Estimates, from a fitted model

ML-estimated Debye temperature Θ_D [K]:
Eu$_2$H$_6$Pt 274
Ca$_2$Ti$_2$Sb$_2$OF$_2$ 284
Eu$_2$Ca$_3$P$_4$ 308
Ba2Zn0.98Cd0.02 143
Sr$_2$Cr$_{15}$S$_{15}$ 348
Ga$_2$SiO$_5$ 603
Sr$_4$Fe$_2$O$_7$ 434
Pt$_3$In$_4$ 231
MoIn 325
CeSi2W2C (P4/mmm) 359
SmGePd$_2$ 218
Pr0.6Y0.4Fe3B2 468
Si$_6$As 519
Li$_2$LaAuO$_2$ 294
ScWSb$_4$ 272
ScAlMg$_2$ 455